Crystal & Space group & Case & Method & Result \\
\hline
Co3Fe2BeGe3 & P63/mmc & (0001) surface & ML-RPBE & adsorption energy of S by RPBE -1.20 eV \\
ZrWO2 & C2/m & (10-1) surface & an ML model of the study of adsorption in HSE06+D4 (starting from r2SCAN+rVV10's structures) & adsorption energy of O by HSE06+D4 -1.20 eV \\